crystal & space group & system & theory & remark & result \\
\hline
orthorhombic BiY6Se4 & Cmcm, no. 63 & - & ML-r2SCAN+rVV10 & - & estimated band gap 0.0 eV \\
monoclinic W4Sm2O15 & P2_1/c, no. 14 & W–Sm antisite pair, charge: 0 & ML-DFT (r2SCAN) & - & energy to exchange two nearby atoms 5.2 eV \\
amorphous Ge16Se55Te29 & - & - & ML-r2SCAN+rVV10 & a learned potential made the glass & formation energy 0.0 eV/atom \\
monoclinic Pt4YGa5 & C2/m, no. 12 & - & ML-DFT (r2SCAN) & - & plasma frequency 4.8 eV \\
Cu(111) bonded to MgF2(101) & - & - & ML-r2SCAN+rVV10 & this method failed a lab check & work of separation 0.5 J/m² \\
RhGeTe & Pbca & O on Te's site & ML-hybrid DFT (HSE06) & further charges may be stable & transition level above valence band (0/-1) 0.6 eV \\
monoclinic HfCdSm2O6 & P2_1/c, no. 14 & - & ML-hybrid DFT (HSE06) & without LO-TO splitting & top optical phonon 682 cm⁻¹ \\
orthorhombic NpSr2TlO5 & Immm, no. 71 & - & ML-r2SCAN+U & - & mean electron mass 14 electron masses \\
tetragonal Ra8Sb4H2O & I4/mmm, no. 139 & (101)-oriented surface, from the bulk band edges & ML-r2SCAN+rVV10 & - & ionization potential 2.6 eV \\
triclinic Sc2LiI6 & P-1, no. 2 & - & ML-r2SCAN+rVV10 & - & hole mass 8 m_e \\
Fm-3m YB12(110) on R-3c Al2O3(0001), fit 2 & - & - & ML-r2SCAN+rVV10 & this method failed a lab check & work of separation 2.0 J/m² \\
orthorhombic Zn9Pt2La3 & Immm, no. 71 & (103)-oriented surface & ML-DFT (r2SCAN) & - & work function 3.4 eV \\